Estimates for ideal, clean interfaces

With ML-predicted r²SCAN+rVV10, we obtain for Ba(110)/V-terminated V₃Si(001) (remark: this method has passed no lab check, and failed one on pairs that react) an interface separation energy of 1.81 J m-2. Calculations on the Mo(110) [Im-3m]/BaHfN₂(001) [P4/nmm] interface with ML-predicted r²SCAN+rVV10 (remark: this method failed a lab check: work of separation) yield a work of separation per unit area of 0.89 J m-2. With ML-predicted r²SCAN+rVV10, we obtain for the LaPb₃(110) [Pm-3m]/Mo₅Si₃(110) [I4/mcm] interface a work of separation per unit area of 2.35 J m-2. Calculations on P4/mmm CoPt(101) on Pna21 CdP2(100) with ML-predicted r²SCAN+rVV10 (remark: this method failed a lab check: work of separation) yield a work of separation per unit area of 1.66 J m-2. With ML-predicted r²SCAN+rVV10, we obtain for Im-3m Li(110) on Pm-3m SrTl(100) a work of separation per unit area of 1.52 J m-2. Calculations on the Nb(110) [Im-3m]/YSi₂(101) [I4₁/amd] interface with ML-predicted r²SCAN+rVV10 yield a work of separation per unit area of 3.44 J m-2. Calculations on the ZrTe(10-11) [P-6m2]/Ni(100) [Fm-3m] interface with ML-predicted r²SCAN+rVV10 yield a work of separation per unit area of 3.5 J m-2. Calculations on the Pd₃Sn(100) [Pm-3m]/SrMoO₄(001) [I4₁/a] interface with ML-predicted r²SCAN+rVV10 (remark: this method failed a lab check: work of separation) yield a work of separation per unit area of 0.87 J m-2. With ML-predicted r²SCAN+rVV10, we obtain for Fd-3m ZrW2(110) on Fd-3m ZrMo2(110) a work of separation per unit area of 6.77 J m-2. With ML-predicted r²SCAN+rVV10, we obtain for the Y₅Si₃(10-10) [P6₃/mcm]/TiAl₃(101) [I4/mmm] interface a work of separation per unit area of 2.62 J m-2. Calculations on the FeSe₂(010) [Pnnm]/MgSiN₂(010) [Pna2₁] interface with ML-predicted r²SCAN+rVV10 yield a work of separation per unit area of 0.56 J m-2. With ML-predicted r²SCAN+rVV10, we obtain for the ZrN(100) [Fm-3m]/Be(0001) [P6₃/mmc] interface a work of separation per unit area of 2.13 J m-2.